Predictions of a model fitted to DFT for real and hypothetical materials.

Mg2Zr2InCu (P4/mmm) by ML-r²SCAN -> electron-phonon resistivity at 300 K 30.2 μΩ cm
La2InN3 (Pnma), temperature: 300 by ML-r²SCAN -> mean κ_lat at room temperature with no phonon–isotope scattering (r2SCAN phonon BTE) 3.3 W/m-K
amorphous Zr57Ti20Cu13Hf10 oxide by ML-r2SCAN+rVV10 (remark: a learned potential made the glass) -> formation energy -3.41 eV atom⁻¹
ScIr3BeB15 (Pm) by ML-r²SCAN -> K_0 243 GPa